Similarly, the ML-estimated atomic volume of Br1 F6 I1 O1 Ru1 S3 [P-1] is 18.20 Å³.